Surrogate-model predictions

ML-r²SCAN+rVV10 run on β-NaN3(01-12) covered by tetragonal TiAl(110) (remark: this method failed a lab check: work of separation) finished: work of separation (WoS) = 0.71 J m-2
ML-r²SCAN+rVV10 run on hexagonal Co(10-10) covered by tetragonal MoSi2(101) finished: work of separation (WoS) = 4.09 J m-2
ML-r²SCAN+rVV10 run on AuCu3-type TmIn3(111) covered by cubic RhSi(111) finished: work of separation (WoS) = 3.02 J m-2
ML-r²SCAN+rVV10 run on cation-ordered rock-salt Li3NbO4(110) covered by cubic CoSi(110) (remark: this method failed a lab check: work of separation) finished: work of separation (WoS) = 1.16 J m-2